Formula  Method  Remark  W_sep [J/m2]
cubic MgAg(100) on top of cubic ZnAl₂O₄(110)  ML-r2SCAN+rVV10  this method failed a lab check  1.71
cubic ScPt₃(100) on top of fcc Cu(111)  ML-r2SCAN+rVV10  this method failed a lab check  3.70
rhombohedral CaCN₂(01-12) on top of cubic La₂Hf₂O₇(110)  ML-r2SCAN+rVV10  this method failed a lab check  0.84
cubic C(111) on top of tetragonal K₂HgO₂(110), coincidence cell 2  ML-r2SCAN+rVV10  this method failed a lab check  1.91
cubic K₂O(111) on top of tetragonal CdZnTe₂(100) [zincblende (110)]  ML-r2SCAN+rVV10  this method failed a lab check  0.26
wurtz-stannite Cu₂MgSiS₄(010) on top of rhombohedral BaSiF₆(11-20)  ML-r2SCAN+rVV10  this method failed a lab check  0.32
MAX-phase Ti₂AlN(0001) on top of tetragonal TaO₂(110)  ML-r2SCAN+rVV10  this method failed a lab check  3.45
hexagonal YCu₅(0001) on top of cubic RbCl(110)  ML-r2SCAN+rVV10  this method failed a lab check  0.53